Source of all values: a machine-learned model estimating the named method's output, not calculations or measurements. Some random noise has been added.

We consider the fluorine interstitial at the boundary between Si (111) and a film of Y₃Ge₅ (remark: an idealized interface), for which the ML-estimated DFT-r2SCAN bulk-to-interface transfer energy (dopant energy at the best interface site minus that in the semiconductor) is -3.2 eV.
For reference, the ML-estimated DFT-r2SCAN bulk-to-interface transfer energy (dopant energy at the best interface site minus that in the semiconductor) for substitutional sulfur at an interface site in the Ca₅Ge₃/Si (100) stack (remark: an idealized interface) is about -2.9 eV.
Based on ML-estimated DFT-r2SCAN, the segregation energy per atom (most stable interface position minus a position inside the semiconductor) for a single ruthenium interstitial placed at the Ta₀.₉Nb₀.₁O₂.₅-on-Si (100) interface (remark: an idealized interface; a learned potential made the glass) is estimated at 1.3 eV.
This section concerns one tellurium atom in place of a host Si atom at an interface site in the Bi/Si (111) stack (remark: an idealized interface), whose dopant segregation energy (best interface site relative to the semiconductor interior, negative if the interface is preferred) in ML-estimated DFT-r2SCAN is -2.35 eV.
The ML-estimated DFT-r2SCAN value of the interface segregation energy (lowest-energy interface site minus semiconductor bulk site) for the magnesium-on-Si substitution at the interface between Sc₂Pt and Si (111) (remark: an idealized interface) is -1.3 eV.
The interface segregation energy obtained with ML-estimated DFT-r2SCAN for a single ruthenium interstitial at the plane of contact between ErZn₁₂ and SiGe (110) (remark: an idealized interface) is -2.1 eV.
Density functional theory with ML-estimated DFT-r2SCAN puts the dopant segregation energy (positive if the dopant prefers the semiconductor interior to every interface site) for the ReSi/SiGe (100) heterointerface hosting phosphorus on a host lattice site (remark: an idealized interface) at -1.1 eV.
For the lithium interstitial at the plane of contact between ErBi (relaxed from COD 1539423) and Si (110) (remark: an idealized interface), the solute segregation energy (energy with the dopant at its preferred interface site less that with it in the semiconductor) expected from ML-estimated DFT-r2SCAN is -0.36 eV.
Within ML-estimated DFT-r2SCAN, the segregation energy (minimum dopant energy over interface sites minus its energy within the semiconductor) for the indium-on-Si substitution at the SiGe (110) face beneath a layer of IrSi (remark: an idealized interface) comes to -0.5 eV.
Checked the ML-estimated DFT-r2SCAN segregation energy (dopant energy at the best interface site minus that inside the semiconductor) for an extra sulfur atom between lattice sites at the plane of contact between Al₀.₆Ti₀.₄O₁.₇ and Si (100) (remark: an idealized interface; a learned potential made the glass) and got about -1.7 eV.
For bismuth on the Si sublattice at the interface of SiGe (100) with an overlayer of Y (remark: an idealized interface), the segregation energy (dopant energy at the best interface site minus that inside the semiconductor) at the ML-estimated DFT-r2SCAN level of theory is -1.15 eV.
Method: ML-estimated DFT-r2SCAN; property: segregation energy (best interface site versus semiconductor bulk, negative values favour pile-up); structure: one tantalum atom in an interstitial position where ZrGe (FeB type) meets Si (111) (remark: an idealized interface); value: -1.63 eV.
